# Predictions of a model fitted to DFT for known or invented materials (not first-principles results)

ML-r²SCAN+U run on Ba2Fe2GeO7 (Cc) (remark: without LO-TO splitting) finished: top zone-centre optical mode = 805 cm^-1
ML-r²SCAN+rVV10 run on orthorhombic CsBaSb (Pnma) (remark: without LO-TO splitting) finished: top zone-centre optical mode = 120 cm^-1
ML-r²SCAN+rVV10 run on triclinic BiInSnF6 (P-1) (remark: without LO-TO splitting) finished: top zone-centre optical mode = 442 cm^-1
ML-DFT-r2SCAN run on monoclinic SrCuAsSe3 (P21/m) (remark: without LO-TO splitting) finished: top zone-centre optical mode = 204 cm^-1
ML-r²SCAN+rVV10 run on K4Pb3O8F20 (P1) (remark: without LO-TO splitting) finished: top zone-centre optical mode = 1620 cm^-1
ML-DFT-r2SCAN run on monoclinic Na2MoTe2O10 (C2/m) (remark: without LO-TO splitting) finished: top zone-centre optical mode = 881 cm^-1
ML-DFT-r2SCAN run on BaSnSb2S6 (Pmn21) (remark: without LO-TO splitting) finished: top zone-centre optical mode = 355 cm^-1
ML-r²SCAN+rVV10 run on orthorhombic RbCeZnTe3 (Cmcm) (remark: without LO-TO splitting) finished: top zone-centre optical mode = 178 cm^-1